Calculated results with some random noise added

| Compound | Symmetry | Case | Method | Remark | Result |
|---|---|---|---|---|---|
| 3C-SiC | - | 1NN complex of a vacancy on the C sublattice with a single C vacancy | approximate HSE06 | - | pair binding energy (v_C(+1) + v_C(+1) → v_C–v_C(+2)) 1.12 eV |
| α-quartz SiO2 | - | C_O-P_Si complex | approximate HSE06 | - | binding energy (positive if they attract) (between neutral defects) 3.1 eV |
| wurtzite AlN | P63mc | Al monovacancy and substitutional B on the Al site on neighbouring sites | approximate HSE06 | B_Al–v_Al can rearrange into a lower defect; v_Al can rearrange into a lower defect | binding energy in the neutral charge state 0.45 eV |
| diamond | - | extra, interstitial H atom beside P substituting for C | approximate HSE06 | - | association energy for P_C(+1) + H_i(-1) → P_C–H_i(0) 2.63 eV |
| silicon | - | interstitial F atom immediately neighbouring the N_Si substitutional defect | approximate HSE06 | - | binding energy when E_F lies at the valence band's top 0.86 eV |
| monoclinic HfO2 | P21/c | Al substituting for Hf as a nearest neighbour of In substituting for Hf | approximate HSE06 | - | binding energy (positive if they attract) (Al_Hf(-1) + In_Hf(-1) → Al_Hf–In_Hf(-2)) 0.02 eV |
| Hf0.5Zr0.5O2 in hafnia's polar orthorhombic form, with Hf and Zr in alternate (001) planes | - | magnesium at a hafnium site next to titanium on the hafnium site | approximate HSE06 | the host may rearrange around Mg_Hf–Ti_Hf(+2); the host may rearrange around Mg_Hf(+1); a lower state of Mg_Hf(+1) may be missing; the host may rearrange around Ti_Hf(+2) | binding energy (Fermi level at the host's own trapped hole's level) 0.09 eV |
| alpha-Al2O3 | R-3c | nearest-neighbour pair of the Ti-on-Al substitution and the H_i defect | approximate HSE06 | - | pair binding energy (Ti_Al(-1) + H_i(-1) → Ti_Al–H_i(-2)) 0.29 eV |
| wurtzite GaN | - | 1NN complex of B occupying one Ga site with one As atom in place of a host N atom | approximate HSE06 | - | binding energy with pair and constituents neutral 1.36 eV |
| monoclinic Ga2O3 | - | Zn substituting for Ga beside Zn in place of one Ga atom | approximate HSE06 | - | binding energy (positive if they attract) (between neutral defects) 0.38 eV |